Estimated by a model fitted to DFT

a film of KPrO2 (10-14) on GdAlO3 (100) was studied in ML-r2SCAN+rVV10, where its interface separation energy equals 1 J m⁻². Pm-3m TiRe(110) on Pnma MgB4(100) was studied in ML-r2SCAN+rVV10 (remark: this method failed a lab check: work of separation), where its interface separation energy equals 3.5 J m⁻². R-3m Sr2NI(0001) on C2/c LaNbO4(22-1) was studied in ML-r2SCAN+rVV10, where its interface separation energy equals 0.3 J m⁻². Fd-3m Mg2GeO4(110) on Pnma SrHfO3(001) was studied in ML-r2SCAN+rVV10, where its interface separation energy equals 3.2 J m⁻². Within ML-r2SCAN+rVV10, a film of HoRh (110) on BaPd (010) is found to have an interface separation energy of 1.3 J m⁻². Within ML-r2SCAN+rVV10, a film of Zr (10-11) on Ti6Ge5 (110) is found to have an interface separation energy of 3.9 J m⁻². a film of Pd (111) on YbPd (110) was studied in ML-r2SCAN+rVV10, where its interface separation energy equals 3.4 J m⁻². Within ML-r2SCAN+rVV10, Ga(010) on TiB(210) (FeB structure) (remark: this method has passed no lab check, and failed one on pairs that react) is found to have a work of interfacial separation per unit area of 2.9 J m⁻².